* Ge4Te3SeO4 (I4mm), at 300 K: ML-r2SCAN meta-GGA isotopically pure lattice thermal conductivity 2.23 W/(m K)
* RbScO2 (P63/mmc), at 300 K: ML-r2SCAN meta-GGA isotopically pure lattice thermal conductivity 9.2 W/(m K)
* RuMoY2O7 (I-42d), at 300 K: ML-r2SCAN meta-GGA isotopically pure lattice thermal conductivity 4.1 W/(m K)
* Hf2N2S (P63/mmc), at 300 K: ML-r2SCAN meta-GGA isotopically pure lattice thermal conductivity 19.6 W/(m K)
* HfGaBO5 (P-1): ML-r2SCAN meta-GGA mean lattice thermal conductivity with one isotope of each element at 300 K by the Boltzmann equation in r2SCAN 8.5 W/(m K)
* ZnV8Ca3O8F32 (P1), at 300 K: ML-r2SCAN+rVV10 isotopically pure lattice thermal conductivity 0.86 W/(m K)
* Pr2TeO6 (P212121), at 300 K: ML-r2SCAN meta-GGA isotopically pure lattice thermal conductivity 3.6 W/(m K)
* CdSc4HfAs6O24 (Imm2): ML-r2SCAN+rVV10 mean lattice thermal conductivity with one isotope of each element at 300 K by the Boltzmann equation in r2SCAN 2.41 W/(m K)
* CuLaCaS3 (Pnma): ML-r2SCAN+rVV10 mean lattice thermal conductivity with one isotope of each element at 300 K by the Boltzmann equation in r2SCAN 2.21 W/(m K)
* Li4Y4Te3Se4S (C2/c), at 300 K: ML-r2SCAN meta-GGA isotopically pure lattice thermal conductivity 1.67 W/(m K)
* CrLa2O6 (C2/c), at 300 K: ML-r2SCAN meta-GGA isotopically pure lattice thermal conductivity 2.04 W/(m K)
* DyGaTeO6 (P-421m): ML-r2SCAN meta-GGA mean lattice thermal conductivity with one isotope of each element at 300 K by the Boltzmann equation in r2SCAN 9.0 W/(m K)